Learned estimates of DFT results for possibly hypothetical materials (not simulated directly):

YCu8Ga7O16 (space group C2/m, monoclinic) / ML-r2SCAN / electronic permittivity by r2SCAN: 5.42
C14H9LaN2O10 (space group P-1, triclinic) / ML-r2SCAN / mean linear thermal expansion at 300 K: 13.3 ppm/K
AuSbF6 (1 0 0) surface (space group Fm-3m, cubic), from the bulk band edges / ML-HSE06 / ionization energy: 8.17 eV
PbZr3O8 (space group Immm, orthorhombic) / an ML model of a calculation of effective masses (r2SCAN on HSE06's structure, without spin-orbit coupling) / mean hole mass: 1.88 mₑ
AlTc3O8 (space group R-3m, rhombohedral) / ML-r2SCAN+U+rVV10 / shear modulus: 71 GPa
Ca5Sn2As6 (space group Pbam, orthorhombic), Li at the Ca position / ML-r2SCAN+rVV10 with HSE06 band edges (remark: further charges may be stable) / transition level above valence band (0/-1): 0.01 eV
PbHf2O5 (space group Cmmm, orthorhombic) / ML-r2SCAN / mean lattice thermal conductivity with one isotope of each element at 300 K by the Boltzmann equation in r2SCAN: 3.5 W/(m K)
Gd2InGa2O7 (space group P-1), N on O's site / ML-HSE06 (remark: further charges may be stable) / transition level above valence band (0/-1): 0.73 eV
Zr3Ir2Se6S3 (space group Cm, monoclinic) / ML-r2SCAN+rVV10 / mean linear thermal expansion at 300 K: 8.4 ppm/K
Zr4IrGa (space group I422, tetragonal), neutral Ga vacancy, under gallium-rich conditions / ML-r2SCAN / formation energy: 2.69 eV
P-3m1 TiTe2(0001) on F-43m AlAs(100), fit 2 / ML-r2SCAN+rVV10 with HSE06 band edges (remark: this method failed a lab check) / electron barrier: 1.55 eV
tetragonal ZrH2(101)/fcc Cu(100), coincidence cell 4 / ML-r2SCAN+rVV10 (remark: this method failed a lab check) / work of separation: 2.54 J/m²
rhombohedral RbNdO2(0001)/cubic GaAs(110) / ML-r2SCAN+rVV10 (remark: this method failed a lab check) / work of separation: 0.26 J/m²
Fe7Ge3B21Ru49 (space group P4mm) / ML-r2SCAN / formation energy: -0.18 eV/atom
SrPbSnGe (0 4 1) surface (space group Cmcm, orthorhombic) / ML-r2SCAN / surface energy: 0.40 J/m2
YVO4 (space group I41/a), Tm on Y's site, in the growth that favours it most / ML-r2SCAN with HSE06 band edges (remark: further charges may be stable) / formation energy with Fermi level in mid gap: 0.23 eV
V2OCl4 (space group P2_1/m, monoclinic), V and Cl on each other's sites, charge: 0 / ML-r2SCAN+U / energy to exchange two nearby atoms: 5.93 eV
Ga4AsP3 (space group Amm2) / ML-r2SCAN+rVV10 / mean lattice thermal conductivity with one isotope of each element at 300 K by the Boltzmann equation in r2SCAN: 51 W/(m K)
Au5Pd (space group P4/mmm, tetragonal) / ML-PBEsol / bulk modulus: 174 GPa
CaPb3S4 (space group Pm-3m, cubic) / ML-r2SCAN / shear modulus: 32.9 GPa
Na6SnBr8 (space group Fm-3m, cubic) / ML-r2SCAN+rVV10 / mean electron effective mass: 0.74 m_e
LiFeP2O7 (1 0 -1) surface (space group P2_1/m, monoclinic), from the bulk band edges / ML-r2SCAN+U / ionization energy: 8.11 eV
ML SnSe contacted by ZrSiSe / ML-r2SCAN+rVV10 with HSE06 band edges (remark: this method failed a lab check) / electron barrier: 1.40 eV
LiAu3Ge4 (space group P6_3mc, hexagonal) / ML-r2SCAN / shear modulus: 22.0 GPa